Machine-learning estimates, not calculations

Task: estimate the ML-HSE06 result for the Zr_Hf-Mn_i complex in polar orthorhombic HfO2.
Answer: binding energy (positive if they attract) (between neutral defects) 0.09 eV